Q: What does ML-r²SCAN give for Zn$_3$InNi$_2$Sn$_9$Sb$_{15}$ (space group Pnma, no. 62)?
A: The plasma frequency is 1.52 eV.

Q: What does ML-r²SCAN give for TaAl$_2$Sn$_2$Pd$_5$ (space group P4/mmm, no. 123)?
A: The estimated band gap is 0.00 eV.

Task: estimate the ML-r²SCAN result for the (001) surface of Y2Zn (space group I4/mmm).
Answer: work function 3.31 eV

Task: estimate the ML-r²SCAN result for a neutral Pm vacancy in AuPmSmZn (space group P4mm) (Pm-rich).
Answer: defect formation energy 2.13 eV